These calculated values have been blurred a little, so none is exact

compound & system & theory & remark & migration barrier E_m in the [0 0 1] direction [eV] \\
\hline
rutile SnO2 & migration of the iron interstitial, doubly positive, unpaired electrons: 4 & approximate DFT (r2SCAN) & In r2SCAN, at the highest saddle, a mostly filled level lies 0.29 eV above the host's conduction edge, so with that method's gap the defect may not hold this charge there & 0.42 \\
orthorhombic Si2N2O & migration of the palladium interstitial, singly positive, unpaired electrons: 1 & approximate DFT (r2SCAN) & - & 0.51 \\